Surrogate-model predictions

We ran ML-predicted r2SCAN+rVV10 on the SrGeTeO$_{6}$ (11$\bar{2}$2)/Sb$_{2}$Te$_{3}$ (0001) interface and found that its work of separation is 0.32 J/m².

When the Sr$_{2}$Nb$_{5}$O$_{9}$ (001)/monoclinic ZrO$_{2}$ (111) interface is calculated with ML-predicted r2SCAN+rVV10 (remark: this method failed a lab check: work of separation), the work of separation is 1.33 J/m².

We ran ML-predicted r2SCAN+rVV10 on the CaO$_{2}$H$_{2}$ (0001)/WS$_{2}$ (0001) interface and found that its work of separation is 0.27 J/m².

We ran ML-predicted r2SCAN+rVV10 on the MgCu$_{2}$ (111)/Pm (0001) interface and found that its work of separation is 2.76 J/m².

When Pmmn CuTe(001) on Pnma Ca2Si(001) is calculated with ML-predicted r2SCAN+rVV10 (remark: this method failed a lab check: work of separation), the work of separation is 0.85 J/m².

When Na(110) on Nb2O5(111) (B-type pentoxide structure) is calculated with ML-predicted r2SCAN+rVV10 (remark: this method failed a lab check: a work of adhesion's change between two substrates), the work of separation is 1.34 J/m².

When the NiAl (110)/Pr$_{2}$O$_{2}$Te (101) interface is calculated with ML-predicted r2SCAN+rVV10 (remark: this method failed a lab check: work of separation), the work of separation is 0.86 J/m².

We ran ML-predicted r2SCAN+rVV10 on P63/mmc Ru2B3(10-10) on Im-3m Cr(110) and found that its work of separation is 5.05 J/m².

We ran ML-predicted r2SCAN+rVV10 on the LaZn$_{5}$ (10$\bar{1}$0)/Sr$_{2}$Sn (001) interface (remark: this method failed a lab check: work of separation) and found that its work of separation is 1.52 J/m².

We ran ML-predicted r2SCAN+rVV10 on I4/mmm MoSi2(110) on Pm-3m ZrRh3(110) and found that its work of separation is 4.75 J/m².

We ran ML-predicted r2SCAN+rVV10 on the ScS (100)/Co$_{2}$MnSi (111) interface and found that its work of separation is 2.35 J/m².

When the AlP (110)/GeSb$_{2}$Te$_{4}$ (0001) interface is calculated with ML-predicted r2SCAN+rVV10, the work of separation is 0.29 J/m².

When the HgCdTe$_{2}$ (100) [zincblende (110)]/YNiSb (100) interface is calculated with ML-predicted r2SCAN+rVV10, the work of separation is 1.2 J/m².

When the fcc Co (110)/LaGa$_{2}$ (10$\bar{1}$1) interface is calculated with ML-predicted r2SCAN+rVV10, the work of separation is 2.92 J/m².

When I4/mcm KN3(001) on Pnnm RuP2(101) is calculated with ML-predicted r2SCAN+rVV10, the work of separation is 0.87 J/m².

When the HoRh (110)/Ca$_{2}$Si (100) interface is calculated with ML-predicted r2SCAN+rVV10 (remark: this method failed a lab check: work of separation), the work of separation is 1.37 J/m².

We ran ML-predicted r2SCAN+rVV10 on the Bi$_{2}$Te$_{2}$S (0001)/CdSnAs$_{2}$ (110) interface and found that its work of separation is 0.24 J/m².

When the ScSe (100)/ScB$_{12}$ (100) interface is calculated with ML-predicted r2SCAN+rVV10, the work of separation is 2.28 J/m².

We ran ML-predicted r2SCAN+rVV10 on Pm-3m YbIn(110) on Pm-3m TbMg(111) and found that its work of separation is 1.99 J/m².

When the PrH$_{2}$ (111)/cubic C (110) interface is calculated with ML-predicted r2SCAN+rVV10 (remark: this method failed a lab check: work of separation), the work of separation is 3.3 J/m².

When the Ta$_{2}$N (0001)/Sc$_{2}$Si$_{2}$O$_{7}$ (110) interface is calculated with ML-predicted r2SCAN+rVV10 (remark: this method failed a lab check: work of separation), the work of separation is 1.82 J/m².

When the ZrTe (10$\bar{1}$1)/LiF (100) interface is calculated with ML-predicted r2SCAN+rVV10 (remark: this method failed a lab check: work of separation), the work of separation is 0.52 J/m².

When R-3c IrF3(10-14) on Pm-3m KZnF3(110) is calculated with ML-predicted r2SCAN+rVV10, the work of separation is 1.8 J/m².

We ran ML-predicted r2SCAN+rVV10 on P6/mmm FeSn(20-21) on Pnma SrCO3(101) (remark: this method failed a lab check: work of separation) and found that its work of separation is 0.66 J/m².